Estimates for ideal, clean interfaces

Crystal & Functional & Remark & Work of separation [J/m²] \\
\hline
La$_2$BiO$_2$(101) deposited on ThSiO$_4$(100) & estimated r²SCAN+rVV10 & this method failed a lab check: work of separation & 1.09 \\
interface between Ir(001) and NiSi(011) & estimated r²SCAN+rVV10 & this method has passed no lab check, and failed one on pairs that react & 4.81 \\